KVO$_{3}$ in Pmc2$_{1}$, (210) surface plane; ML-r2SCAN meta-GGA; E$_{vac}$ − E$_{VBM}$: 7.0 eV
RbBTeO$_{5}$ in C2/c, (31$\bar{1}$) surface plane; ML-r2SCAN meta-GGA; E$_{vac}$ − E$_{VBM}$: 5.8 eV
Mg$_{2}$Tl$_{3}$CuSn$_{2}$Se$_{8}$ in I$\bar{4}$2m, (001) surface plane; ML-r²SCAN+rVV10; E$_{vac}$ − E$_{VBM}$: 4.8 eV
Ba$_{2}$LaTaO$_{6}$ in P$\bar{1}$, (1$\bar{1}$2) surface plane; ML-r2SCAN meta-GGA; E$_{vac}$ − E$_{VBM}$: 5.2 eV
KH$_{3}$As$_{4}$O$_{12}$ in P1, (203) surface plane; ML-r²SCAN+U; E$_{vac}$ − E$_{VBM}$: 7.6 eV
AgZnInTe$_{3}$ in Cm, (010) surface plane; ML-r²SCAN+rVV10; E$_{vac}$ − E$_{VBM}$: 5.3 eV
Sr$_{7}$MgSn$_{8}$F$_{48}$ in Fm$\bar{3}$m, (210) surface plane; ML-r2SCAN meta-GGA; E$_{vac}$ − E$_{VBM}$: 8.8 eV
LaMgAsSe in Pmmn, (102) surface plane; ML-r²SCAN+rVV10; E$_{vac}$ − E$_{VBM}$: 4.5 eV
Rb$_{3}$SbTe$_{3}$S in R3m, (11$\bar{2}$0) surface plane; ML-r²SCAN+rVV10; E$_{vac}$ − E$_{VBM}$: 3.9 eV
CsSrInF$_{6}$ in P2$_{1}$2$_{1}$2$_{1}$, (010) surface plane; ML-r²SCAN+U; E$_{vac}$ − E$_{VBM}$: 8.0 eV
Cd2PoSe in P-4m2, (110) surface; ML-r²SCAN+rVV10; E$_{vac}$ − E$_{VBM}$: 5.4 eV
Na$_{2}$Tl$_{5}$Ag$_{3}$Mg$_{2}$Cd$_{2}$S$_{14}$ in C2/m, (711) surface plane; ML-r2SCAN meta-GGA; E$_{vac}$ − E$_{VBM}$: 5.2 eV
Ca$_{3}$BeSe$_{4}$ in R3m, (10$\bar{1}$4) surface plane; ML-r2SCAN meta-GGA; E$_{vac}$ − E$_{VBM}$: 5.0 eV
Ba$_{3}$Sn$_{2}$O$_{7}$ in Cmmm, (100) surface plane; ML-r2SCAN meta-GGA; E$_{vac}$ − E$_{VBM}$: 4.0 eV
Cd$_{4}$TiO$_{6}$ in R$\bar{3}$c, (11$\bar{2}$0) surface plane; ML-r2SCAN meta-GGA; E$_{vac}$ − E$_{VBM}$: 5.5 eV
Si(CeN$_{2}$)$_{2}$ in P$\bar{4}$n2, (100) surface plane; ML-r2SCAN meta-GGA; E$_{vac}$ − E$_{VBM}$: 4.3 eV